Source of all values: a machine-learned model estimating the named method's output, not calculations or measurements. Some random noise has been added.

We consider the Zn–Te complex (Zn_Si–Te_Si) in Si, for which the surrogate HSE06 binding energy of the complex for neutral defects (positive means attraction) is 2.8 eV.
Note that the surrogate HSE06 pairing energy (neutral pair from neutral constituents, positive if bound) for the hafnium–selenium complex (Hf<sub>i</sub>–Se<sub>Ge</sub>) in diamond-cubic germanium is 1.6 eV.
[surrogate HSE06] The E_bind (> 0 is attractive) for neutral defects for the Li–F complex (Li_i–F_i) in α-germanium is 1.07 eV.
With exchange and correlation described by surrogate HSE06, the binding energy (positive if they attract) (between neutral defects) for O_Ge–B_i in zinc-blende Si0.5Ge0.5 (atomically ordered alloy) is 3.9 eV.
We consider the platinum-ruthenium pair (PtSi–RuSi) in zinc-blende Si0.5Ge0.5 (ordered alloy phase), for which the surrogate HSE06 binding energy (neutral pair from neutral constituents, > 0 is attractive) is 0.1 eV.
The entry for a chromium interstitial defect paired with a chlorine interstitial defect in Si records the surrogate HSE06 binding energy (positive if they attract) (between neutral defects) as 0.4 eV.
Here the trapping energy (energy released when the neutral cluster binds one more neutral interstitial) for the complex formed when a single Zn interstitial joins a single N4V defect in diamond-cubic Ge (Fd-3m) is given by surrogate HSE06 as 2.0 eV.
For Ag on Ge's site next to interstitial O in zinc-blende SiGe (F-43m, an ordered alloy), the association energy (energy released on pairing) for neutral defects at the surrogate HSE06 level of theory is 1.18 eV.
Turning to the complex formed by phosphorus on the germanium site and interstitial lithium in zinc-blende Si₀.₅Ge₀.₅ (modeled as an ordered alloy), the surrogate HSE06 binding energy of the complex for neutral pair from neutral constituents (> 0 is attractive) amounts to about 0.91 eV.
Surrogate HSE06 predicts the E<sub>bind</sub> for neutral defects (positive if bound) for a vacancy of Si next to Cu on Si's site in zinc-blende SiGe (F-43m, an ordered alloy) to be 1.2 eV.
For an interstitial Au atom attached to the vacancy-dopant cluster In3V in Si-I, we find the surrogate HSE06 incremental binding energy (separate cluster and interstitial minus the combined complex, all neutral) to be 3.40 eV.
Q: What is the surrogate HSE06 trapping energy (energy released when the neutral cluster binds one more neutral interstitial) for a complex of one vacancy and two Zn on adjoining lattice sites in Si after capturing one vanadium atom in an interstitial position? A: 2.5 eV.
With surrogate HSE06, the total binding energy for a complex of one vacancy and three Ge and one In on adjoining lattice sites in diamond cubic silicon (remark: all defects neutral) is 3.5 eV.
The pairing energy for neutral defects (> 0 is attractive) for the Sc–Au complex (Sc_{i}–Au_{i}) in diamond cubic elemental silicon (Fd-3m), according to surrogate HSE06, is 1.7 eV.
Note on Cd on Ge's site next to Cl on Ge's site in diamond-cubic Ge (Fd-3m): binding energy (positive if they attract) (between neutral defects) with surrogate HSE06 is about 1.88 eV.
If surrogate HSE06 is used for diamond-cubic germanium (Fd-3m) containing a single Ag interstitial attached to the vacancy-centred Bi2V cluster, the resulting sequential binding energy (energy with which the preformed neutral cluster holds one further neutral interstitial) is about 2.1 eV.
Q: What is the surrogate HSE06 Eb for neutral defects (energy cost of separating the pair) for a pair made of substitutional Cu on the Si site and substitutional Ta on the Si site (Cu_{Si}–Ta_{Si}) in zinc-blende Si0.5Ge0.5 (alloy in an ordered configuration)? A: 1.33 eV.
The short answer is that the surrogate HSE06 binding energy E$_b$ for neutral pair from neutral constituents (energy cost of separating the pair) for As on Ge's site next to Zr on Ge's site in zinc-blende SiGe (F-43m, an ordered alloy) is 0.6 eV.
